Machine-learning estimates, not calculations

Compound & Method & Remark & Result \\
\hline
Pt(100)/Co$_{2}$MnAl(100) interface & ML-predicted r²SCAN+rVV10 & - & work of separation (WoS) 6.01 J/m^2 \\
Ni$_{3}$C(01$\bar{1}$2)/CaSb$_{2}$O$_{6}$(11$\bar{2}$0) interface & ML-predicted r²SCAN+rVV10 & this method failed a lab check: work of separation & work of separation (WoS) 2.31 J/m^2 \\
Pnma BiCuS2(001) on P-3m1 La2O2S(01-11) & ML-predicted r²SCAN+rVV10 & - & work of separation (WoS) 0.57 J/m^2 \\
Cmcm ScSi(010) on Im-3m Na(110) & ML-predicted r²SCAN+rVV10 & - & work of separation (WoS) 0.79 J/m^2 \\
P63/mmc Zr(0001) on Fm-3m Rh2P(110) & ML-predicted r²SCAN+rVV10 & - & work of separation (WoS) 4.33 J/m^2 \\
Pd(001)/TiB(210) & ML-predicted r²SCAN+rVV10 & this method has passed no lab check, and failed one on pairs that react & interfacial cleavage energy 4.49 J/m^2 \\
BaAu$_{2}$P$_{4}$(001)/FeSi(110) interface & ML-predicted r²SCAN+rVV10 & - & work of separation (WoS) 2.28 J/m^2 \\
Ag(111)/PbI$_{2}$(0001) interface & ML-predicted r²SCAN+rVV10 & this method failed a lab check: work of separation & work of separation (WoS) 0.39 J/m^2 \\